These calculated values have been blurred a little, so none is exact

At the approximate HSE level, the complex formed by a zinc dopant on an aluminum site and interstitial copper in alpha-alumina (remark: Zn_Al–Cu_i(+2) can rearrange into a lower defect; Zn_Al–Cu_i can rearrange into a lower defect) shows an ε(2+/+) − E_v of 1.2 eV. According to approximate HSE, the complex formed by a zirconium-site vacancy and interstitial hydrogen in ordered Hf₀.₅Zr₀.₅O₂ [Pc] (long-range-ordered alloy) has an ε(-/3-) − E_v of 1.7 eV.